{"compound": "BaSiBr", "space_group": "Cmcm", "method": "ML-r2SCAN", "predicted electronic band gap [eV]": 0.00}
{"compound": "Ba2GaSbS5", "space_group": "Cmc21", "method": "ML-r2SCAN+rVV10", "predicted electronic band gap [eV]": 1.48}